{"formula": "amorphous Si39Cu26B19Ti16 oxide", "xc": "ML-DFT-r2SCAN", "remark": "a learned potential made the glass", "zero-frequency dielectric constant": 6.91}
{"formula": "Pd₂Zn₅", "sg": "C2/m", "case": "(112) slab", "xc": "ML-DFT-r2SCAN", "E_ads(N) from r2SCAN [eV]": 1.02}
{"formula": "Ni₂O₈PbV₂", "sg": "R3̄", "case": "migration of the vanadium vacancy, ion charge: 3, path: the easiest", "xc": "ML-HSE06 on a learned potential's paths", "migration energy [eV]": 2.31}
{"formula": "CaGe₂/SiGe (001) contact", "xc": "ML-DFT-r2SCAN", "specific interface energy γi [J/m2]": 0.42}